# Approximate values from a learned model for materials that may not exist (not simulated directly)

ML-DD-RSH-CAM gives Nb_Zr in tetragonal ZrPbO4 (I4_1md, no. 109) (remark: further charges may be stable) a transition level above valence band (0/-1) of 3.56 eV.
ML-DD-RSH-CAM predicts that Rh_Ba in orthorhombic Ba2Al2O5 (Ima2, no. 46) (remark: further charges may be stable) has a transition level above valence band (0/-1) of 3.91 eV.
ML-DD-RSH-CAM gives S_Se in orthorhombic Sc2Se3 (Fddd, no. 70) (remark: further charges may be stable) a transition level above valence band (0/-1) of 2.09 eV.
ML-r2SCAN with HSE06 band edges gives Nb on Zr's site in Zr3O3N2 (Cm) (remark: further charges may be stable) a transition level above valence band (0/-1) of 3.41 eV.
ML-HSE gives N_O in rhombohedral Y3ScO6 (R-3, no. 148) (remark: further charges may be stable) a transition level above valence band (0/-1) of 2.39 eV.
ML-DD-RSH-CAM gives F vacancy in SeF6 (C2/m) (remark: further charges may be stable) a transition level above valence band (0/-1) of 8.95 eV.
ML-HSE gives N_O in tetragonal GaTiVO6 (P4_2nm, no. 102) (remark: further charges may be stable) a transition level above valence band (0/-1) of 1.04 eV.
ML-r2SCAN+rVV10 with HSE06 band edges gives Cr_Sb in monoclinic KSb (P2_1/c, no. 14) (remark: further charges may be stable) a transition level above valence band (0/-1) of 0.96 eV.
ML-r2SCAN with HSE06 band edges gives O vacancy in GaAl7O12 (R-3) (remark: further charges may be stable) a transition level above valence band (0/-1) of 7.01 eV.
ML-r2SCAN with HSE06 band edges gives Li_Sr in cubic SrSiO3 (Pm-3m, no. 221) (remark: further charges may be stable) a transition level above valence band (0/-1) of 0.63 eV.
ML-r2SCAN with HSE06 band edges predicts that Ge_As in monoclinic BaAs2O6 (C2/c, no. 15) (remark: further charges may be stable) has a transition level above valence band (0/-1) of 1.54 eV.
ML-HSE predicts that Li_Y in orthorhombic LiSm2YTe5 (Immm, no. 71) (remark: further charges may be stable; 4f levels left out) has a transition level above valence band (0/-1) of 0.07 eV.